Calculated results with some random noise added

{"formula": "HfO2", "sg": "Pca21", "case": "O vacancy beside Mg substituting for Hf", "xc": "approximate HSE06", "ε(-2/-4) − E_V [eV]": 5.44}
{"formula": "diamond", "case": "substitutional O on the C sublattice next to a vacant C site", "xc": "approximate HSE06", "-1/-2 thermodynamic level (from VBM) [eV]": 5.09}
{"formula": "α-Al2O3", "case": "substitutional Mg on the Al sublattice beside C substituting for Al", "xc": "approximate HSE06", "+2/+1 level relative to the VBM [eV]": 0.66}
{"formula": "HfZrO4", "sg": "Pc", "case": "Al on the Zr site paired with substitutional La on the Zr sublattice, an ordered alloy", "xc": "approximate HSE06", "remark": "the host may rearrange around Al_Zr–La_Zr(0)", "ε(0/-2) referenced to the valence band edge [eV]": 2.18}